Machine-learning estimates, not calculations

monoclinic HfO2, vanadium interstitial defect next to a Ni interstitial defect / ML-predicted HSE06 (remark: shallow levels aren't counted) / transition level above valence band (+1/0) 3.97 eV
4H-silicon carbide, complex of a vanadium interstitial and a vacancy on the carbon sublattice / surrogate HSE06 hybrid DFT (remark: shallow levels aren't counted) / (+1/0) donor level above the valence band 1.85 eV
β-Ga2O3 (C2/m), Ag_Ga-Ni_i complex / surrogate HSE06 (remark: shallow levels aren't counted) / thermodynamic charge transition level (0/-1) from the valence band 3.49 eV
α-quartz SiO2, one S atom in place of a host O atom in the first coordination shell of Nb at a site normally held by Si / estimated HSE06 (remark: shallow levels aren't counted) / transition level for +3/+2 relative to the VBM 0.34 eV
wurtzite GaN, interstitial F paired with a K atom at an interstitial site / ML-predicted HSE06 (remark: shallow levels aren't counted) / thermodynamic +1/0 level above the valence band 0.28 eV